Estimates from a network trained on simulations for materials that may not exist (not calculations)

Q: What does ML-r²SCAN+rVV10 give for monoclinic Hg2S3Zn (space group Cc)?
A: The electron effective mass is 0.09 m0.

Q: What does ML-r²SCAN give for orthorhombic CuO6Si2Zn (space group Pnn2)?
A: The electron effective mass is 21 m0.

Q: What does ML-r²SCAN+rVV10 give for triclinic I4Nb2Se3Te (space group P-1)?
A: The electron effective mass is 1.7 m0.

Q: What does ML-r²SCAN+rVV10 give for monoclinic CsI4RbZn (space group P21/m)?
A: The electron effective mass is 0.4 m0.

Task: estimate the ML-r²SCAN+rVV10 result for orthorhombic Al6Ba2Po12Sr (space group Pna21).
Answer: electron effective mass 0.3 m0

Q: What does ML-r²SCAN+rVV10 give for Cs6In6Bi6SeO2 (space group P21/c)?
A: The electron effective mass is 0.15 m0.

Task: estimate the ML-r²SCAN result for tetragonal CaFLiS (space group P4/nmm).
Answer: electron effective mass 0.6 m0

Task: estimate the ML-r²SCAN result for rhombohedral Bi2O27Sr6Y12 (space group R3).
Answer: electron effective mass 3 m0

Task: estimate the ML-r²SCAN result for rhombohedral B2O6PuRb2 (space group R-3m).
Answer: electron effective mass 7 m0

Task: estimate the ML-r²SCAN result for triclinic AsBrF3Rb (space group P-1).
Answer: electron effective mass 2.5 m0

Task: estimate the ML-r²SCAN result for monoclinic Ac4CaFe2S10Sr (space group P2).
Answer: electron effective mass 8 m0

Q: What does ML-r²SCAN+rVV10 give for monoclinic CsKS3V (space group C2/m)?
A: The electron effective mass is 4 m0.

Q: What does ML-r²SCAN+rVV10 give for triclinic C6H16F6N4O4Re (space group P-1)?
A: The electron effective mass is 26 m0.

Task: estimate the ML-r²SCAN result for tetragonal N2NaV (space group I-42d).
Answer: electron effective mass 0.9 m0

Task: estimate the ML-r²SCAN+rVV10 result for monoclinic MoSe9W2 (space group P21/c).
Answer: electron effective mass 1.0 m0

Q: What does ML-r²SCAN+U give for monoclinic CrO6Ra2Sb (space group P21/c)?
A: The electron effective mass is 0.5 m0.

Q: What does ML-r²SCAN+rVV10 give for monoclinic Mo2Se4Si (space group P21/c)?
A: The electron effective mass is 0.9 m0.

Q: What does ML-r²SCAN+U give for rhombohedral Au2IO6V (space group R3)?
A: The electron effective mass is 1.3 m0.

Task: estimate the ML-r²SCAN+rVV10 result for monoclinic rhenium triiodide (space group C2/m).
Answer: electron effective mass 5 m0

Q: What does ML-r²SCAN+rVV10 give for orthorhombic As2NaS5Sb (space group Cmc21)?
A: The electron effective mass is 0.5 m0.

Task: estimate the ML-r²SCAN+rVV10 result for rhombohedral BeMnTe2 (space group R3m).
Answer: electron effective mass 1.1 m0

Task: estimate the ML-r²SCAN+rVV10 result for Na4WSe4S (space group P21).
Answer: electron effective mass 1.6 m0

Q: What does ML-r²SCAN+rVV10 give for Si4H14C10N3O3 (space group P2/c)?
A: The electron effective mass is 7 m0.

Q: What does ML-HSE06 give for Ca2WAlO5 (space group Ima2)?
A: The electron effective mass is 0.5 m0.

Q: What does ML-r²SCAN+rVV10 give for orthorhombic Bi2GaNaRb2 (space group Ibam)?
A: The electron effective mass is 0.3 m0.

Task: estimate the ML-r²SCAN+U result for rhombohedral GeNd2NiO6 (space group R3m).
Answer: electron effective mass 1.8 m0

Task: estimate the ML-r²SCAN+U result for orthorhombic FeO8Pb4Ta (space group Cmmm).
Answer: electron effective mass 2.2 m0

Task: estimate the ML-r²SCAN, without spin-orbit coupling, over all directions result for monoclinic K3OTeW (space group P21).
Answer: electron effective mass 1.0 m0

Q: What does ML-r²SCAN give for cubic indium fluoride (space group Pm-3m)?
A: The electron effective mass is 0.5 m0.

Q: What does ML-r²SCAN+rVV10 give for YSbAsPBr2Cl14 (space group Cmc21)?
A: The electron effective mass is 4 m0.

Q: What does ML-r²SCAN give for orthorhombic BaCrCuS3 (space group Cmcm)?
A: The electron effective mass is 1.2 m0.

Q: What does ML-r²SCAN give for Mg2UTl2Sb3Se6S4 (space group C2/m)?
A: The electron effective mass is 1.9 m0.